Surrogate-model predictions

When 1L MoSSe (S side down) supported on Fe (110) is calculated with ML-r²SCAN+rVV10 with HSE06 band edges (remark: this method failed a lab check), the electron Schottky barrier is 0.63 eV. We ran ML-r²SCAN+rVV10 with HSE06 band edges on 1L TiS₃ supported on Td-WTe₂ (remark: this method failed a lab check) and found that its electron Schottky barrier is 0.33 eV. When 1L PdSe₂ supported on TiN (100) is calculated with ML-r²SCAN+rVV10 with HSE06 band edges (remark: this method failed a lab check), the electron Schottky barrier is 0.66 eV. When 1L PtS₂ supported on Ag (110) is calculated with ML-r²SCAN+rVV10 with HSE06 band edges (remark: this method failed a lab check), the electron Schottky barrier is 0.77 eV.